| crystal | symmetry | functional | result |
|---|---|---|---|
| Pd2AgBi | P4/mmm | ML-r²SCAN, from the Fermi surface | average plasma frequency 5.61 eV |
| BaNiPu2N4 | Cmcm | ML-DFT-r2SCAN | plasma frequency ωp 1.16 eV |
| MgTi | P4/nmm | ML-DFT-r2SCAN | plasma frequency ωp 3.66 eV |
| Zr2AsSi | Amm2 | ML-DFT-r2SCAN | plasma frequency ωp 4.05 eV |
| Np5Co2Te2 | Cmcm | ML-r²SCAN+rVV10 | plasma frequency ωp 1.62 eV |
| PtRhTe6 | R-3 | ML-r²SCAN+rVV10 | plasma frequency ωp 3.94 eV |
| Y2Pd2Al | C2/c | ML-DFT-r2SCAN | plasma frequency ωp 2.97 eV |
| Ca16Pd13 | Cm | ML-DFT-r2SCAN | plasma frequency ωp 2.57 eV |
| BaCd6Hg6Au | Cm | ML-DFT-r2SCAN | plasma frequency ωp 4.26 eV |
| AsMoSi | Pnma | ML-DFT-r2SCAN | unscreened plasma frequency ωp from the r²SCAN functional 2.78 eV |
| MgW2Ni9 | R-3m | ML-DFT-r2SCAN | plasma frequency ωp 2.53 eV |
| V5Mo | Pc | ML-DFT-r2SCAN | plasma frequency ωp 4.40 eV |